Surrogate-model predictions

{"compound": "zinc blende GaAs", "space_group": "F-43m, No. 216", "system": "Se–Si complex (Se_As–Si_Ga)", "method": "ML-predicted HSE06", "remark": "shallow levels aren't counted", "transition level above valence band (+2/0) [eV]": 1.11}